formula & space group & case & method & result \\
\hline
Ca$_3$CdSiO$_6$ & R$\bar{3}$c & - & ML-r2SCAN & energy of formation -2.8 eV/atom \\
Mg$_2$SbN$_3$ & C2/m & - & ML-r2SCAN & shear modulus 137 GPa \\
CsCu$_2$(SO$_4$)$_2$(OH)·H$_2$O & Cm & - & ML-r2SCAN & estimated band gap 1.4 eV \\
intermetallic Nb$_5$Mo$_2$W(110) slab & Cmmm & - & ML-r2SCAN & surface energy 2.9 J/m2 \\
RuSbO4 & I41md & (100) surface & ML-RPBE & adsorption energy of OH by RPBE 0.2 eV \\
GeS$_2$ & Fdd2 & interchange of one Ge atom and one S atom, charge: 0 & ML-r2SCAN+rVV10 & energy to exchange two nearby atoms 2.9 eV \\
NaLaBr4 & P2/c & (001) surface, from the bulk band edges & ML-r2SCAN+rVV10 & ionization energy 7.6 eV \\
potassium barium sulfide KBaS$_3$ & P$\bar{3}$m1 & - & ML-r2SCAN, quasi-harmonic to first order & mean linear thermal expansion at 300 K by r2SCAN 24 10⁻⁶/K \\